Estimated by a model fitted to DFT

formula & theory & remark & result \\
\hline
ThO$_2$(111)/rhombohedral InSe(0001) junction & ML-estimated r²SCAN+rVV10 & - & work of separation (WoS) 0.5 J/m² \\
MoP(10$\bar{1}$0)/AlN(10$\bar{1}$0) junction & ML-estimated r²SCAN+rVV10 & this method failed a lab check: work of separation & work of separation (WoS) 1.85 J/m² \\
Mg$_2$Sn(111)/hexagonal CdS(0001)A junction & ML-estimated r²SCAN+rVV10 & - & work of separation (WoS) 1.02 J/m² \\
Nb$_3$B$_2$(111)/Ta$_2$N(0001) junction & ML-estimated r²SCAN+rVV10 & - & work of separation (WoS) 5.62 J/m² \\
TaO$_2$(100)/Co$_3$O$_4$(111) junction & ML-estimated r²SCAN+rVV10 & this method failed a lab check: work of separation & work of separation (WoS) 1.16 J/m² \\
β-Co(100)/TiSi(001) junction & ML-estimated r²SCAN+rVV10 & - & work of separation (WoS) 3.77 J/m² \\
Bi$_2$Ru$_2$O$_7$(111)/hexagonal MoTe$_2$(0001) junction & ML-estimated r²SCAN+rVV10 & this method failed a lab check: work of separation & work of separation (WoS) 0.59 J/m² \\
WC(10$\bar{1}$1)/DyCl$_3$(010) junction & ML-estimated r²SCAN+rVV10 & this method failed a lab check: work of separation & work of separation (WoS) 0.89 J/m² \\
cubic HfO$_2$(110)/Cu$_3$TaTe$_4$(110) junction & ML-estimated r²SCAN+rVV10 & - & work of separation (WoS) 0.79 J/m² \\
P6/mmm VB2(10-11) on Pm-3m PaIr3(100) & ML-estimated r²SCAN+rVV10 & - & work of separation (WoS) 4.28 J/m² \\
Pm-3m Ti3InN(100) on R-3m CuInO2(11-20) & ML-estimated r²SCAN+rVV10 & this method failed a lab check: work of separation & work of separation (WoS) 2.96 J/m² \\
Ti$_4$O$_5$(001)/ZrB$_2$(10$\bar{1}$1) junction & ML-estimated r²SCAN+rVV10 & - & work of separation (WoS) 2.89 J/m² \\
ScSe(100)/LaCuO$_3$(01$\bar{1}$2) junction & ML-estimated r²SCAN+rVV10 & - & work of separation (WoS) 5.89 J/m² \\
Fm-3m Cu(111) on Pm-3n Mo3Ge(100) & ML-estimated r²SCAN+rVV10 & - & work of separation (WoS) 3.28 J/m² \\
Pb(001) in contact with rock salt-structured TaN(001) & ML-estimated r²SCAN+rVV10 & this method has passed no lab check, and failed one on pairs that react & interfacial cleavage energy 1.02 J/m² \\
HfRu(100)/LaRh$_2$(100) junction & ML-estimated r²SCAN+rVV10 & - & work of separation (WoS) 4.53 J/m² \\
CaTi$_2$O$_4$(001)/hexagonal Co(10$\bar{1}$0) junction & ML-estimated r²SCAN+rVV10 & - & work of separation (WoS) 2.27 J/m² \\
Os(0001) in contact with Bi$_2$O$_3$(010) & ML-estimated r²SCAN+rVV10 & this method failed a lab check: a work of adhesion's change between two substrates & interfacial cleavage energy 1.12 J/m² \\
Nb$_3$Pt(111)/TaIrTe$_4$(001) junction & ML-estimated r²SCAN+rVV10 & - & work of separation (WoS) 2.15 J/m² \\
BaMg$_2$P$_2$(0001)/Cs$_2$HgO$_2$(001) junction & ML-estimated r²SCAN+rVV10 & - & work of separation (WoS) 0.32 J/m² \\
Pnma NiGe(101) on Pnma PtGe(001) & ML-estimated r²SCAN+rVV10 & - & work of separation (WoS) 2.27 J/m² \\
I4/mmm Ba2ZrS4(001) on Pnnm RuSb2(010) & ML-estimated r²SCAN+rVV10 & - & work of separation (WoS) 0.49 J/m² \\
Cu(110)/ZnSiO$_3$(100) junction & ML-estimated r²SCAN+rVV10 & this method failed a lab check: work of separation & work of separation (WoS) 1.62 J/m² \\
Nb(110) on B-ended ZrB2(0001) (aluminium diboride structure) & ML-estimated r²SCAN+rVV10 & this method has passed no lab check, and failed one on pairs that react & interfacial cleavage energy 6.99 J/m² \\